Rough figures, taken from calculations and perturbed at random.

Result for Hf on Y's site next to a vacancy of O in cubic Y2O3 (Ia-3), approximate PBE0 level, trap level E_t − E_v (+/0): about 5.67 eV.
For a complex of substitutional N on the O site and substitutional N on the O site in m-hafnium oxide, approximate DFT (r2SCAN) gives the trap level E_t − E_v (3+/2+) as 1.01 eV.
For Al on Zn's site next to In on Zn's site in zinc-blende ZnSe (F-43m), the trap level E_t − E_v (2+/0) at the approximate hybrid DFT (HSE06) level of theory is 2.17 eV.
For reference, the approximate PBE0 trap level E_t − E_v (+/0) for substitutional Mg on the Sn site in cassiterite (tin dioxide) (remark: the host may rearrange around Mg_Sn(+1)) is 0.47 eV.
In this work, the trap level E_t − E_v (2-/4-) for a complex of substitutional Ca on the Hf site and substitutional Sn on the Hf site in baddeleyite-type hafnium oxide (remark: some electrons of Ca_Hf–Sn_Hf(-4) may be the host's own) at the approximate PBE0 level is about 5.46 eV.
